Output of a DFT surrogate for real and hypothetical materials.

When ScMgCo4 [F-43m, #216] is calculated with ML-r2SCAN, the electrical resistivity at 300 K is 20.7 μΩ cm.
When the Pt(111)/Cu2O(111) interface is calculated with ML-r2SCAN+rVV10 (remark: this method failed a lab check), the interfacial work of separation is 2.13 J m-2.
When the Mo(110)/baddeleyite-type ZrO2(−111) interface is calculated with ML-r2SCAN+rVV10 with HSE06 band edges, the electron barrier height is 1.38 eV.
When Ba10Ca10Te19O [P-1, #2] is calculated with ML-r2SCAN+rVV10, the shear modulus G is 21.3 GPa.
We ran ML-r2SCAN+rVV10 on trigonal Zr5Te6(10-11) covered by rutile RuO2(110) (remark: this method failed a lab check) and found that its interfacial work of separation is 2.29 J m-2.
We ran ML-r2SCAN on Hf3Pt on amorphous ZrO2 (remark: a learned potential made the glass) and found that its work of separation with slabs frozen at the interface geometry is 4.26 J m-2.
When the junction between Na0.5Ag0.5NbO3 and Sr0.5Pb0.5Sn0.5Ti0.5O3, coherently strained to (001)-oriented SrTiO3 is calculated with an ML model of a dielectric-dependent hybrid with spin–orbit coupling (remark: this method failed a lab check), the ΔEc (Sr0.5Pb0.5Sn0.5Ti0.5O3 relative to Na0.5Ag0.5NbO3) is 1.39 eV.
When MgV3Cr2WO14 [P21] is calculated with ML-r2SCAN+U and PBEsol+U, the static εr is 17.1.
When Sr incorporated on the Ag sublattice (SrAg) in FrK2Ag3P2 [R-3m, #166] is calculated with ML-DD-RSH-CAM (remark: further charges may be stable), the acceptor ionization energy (0/-) is 2.14 eV.
We ran ML-HSE06 on La7YBi7IO32 [P1, #1] and found that its predicted band gap is 1.56 eV.
When BePr2Se4 [Pnma, #62] is calculated with ML-r2SCAN+rVV10, the shear modulus G is 21.9 GPa.
When KEuMg2F8 [I422, #97] is calculated with ML-r2SCAN, the effective hole mass is 34 mₑ.
We ran ML-RPBE on an ordered CsBr0.4Cl0.6(001) slab [C2/m, #12] and found that its E_ads(N) from RPBE is 2.92 eV.
When the (010) surface of Sc2ZrPt [Cmcm] is calculated with ML-r2SCAN, the surface energy σ is 1.37 J m-2.
When glassy La0.74Si0.14Y0.12O1.57 is calculated with ML-r2SCAN+rVV10 (remark: a learned potential made the glass), the dens. is 5.77 g/cc.
We ran ML-HSE06 on the H interstitial (H_{i}) in Ba2Sn3O8 [C2/m, #12] (remark: further charges may be stable) and found that its (+/0) level relative to the valence band maximum is 3.78 eV.
We ran ML-r2SCAN on amorphous Al2O3 with a largely disordered BeZn metal gate, interfacial oxygen 7 nm⁻² (remark: a learned potential made the glass) and found that its work of separation with slabs frozen at the interface geometry is 3.59 J m-2.
When a Mo6BeAl11(30-34) slab [P-62m, #189] is calculated with ML-r2SCAN, the workfunction is 4.45 eV.
When the junction between Al0.1875Ga0.8125As0.0625Sb0.9375 and Zn0.1875Mg0.8125Se0.9375Te0.0625, coherently strained to (001)-oriented AlSb is calculated with ML-HSE06 with spin–orbit coupling (remark: this method failed a lab check), the ΔEv (Al0.1875Ga0.8125As0.0625Sb0.9375 relative to Zn0.1875Mg0.8125Se0.9375Te0.0625) is 1.84 eV.
When the junction between β-Al1.5Ga0.5O3 and β-Al1.25Ga0.75O3, coherently strained to (010)-oriented β-Ga2O3 is calculated with an ML model of a dielectric-dependent hybrid with spin–orbit coupling (remark: this method failed a lab check), the ΔEv (β-Al1.5Ga0.5O3 relative to β-Al1.25Ga0.75O3) is -0.06 eV.
When the V(110)/WO3(001) interface is calculated with ML-r2SCAN+rVV10 (remark: this method failed a lab check), the interfacial work of separation is 3.16 J m-2.
We ran ML-r2SCAN on MgAl2TeO6 [C2/c, #15] (remark: without LO-TO splitting) and found that its maximum zone-center phonon frequency (no LO-TO splitting) is 867 cm⁻¹.
We ran ML-r2SCAN+rVV10 with HSE06 band edges on the W(110)/Sb2O3(100) interface and found that its electron barrier height is 1.22 eV.
We ran ML-r2SCAN on V21In2B6 [Fm-3m, #225] (remark: without LO-TO splitting) and found that its maximum zone-center phonon frequency (no LO-TO splitting) is 575 cm⁻¹.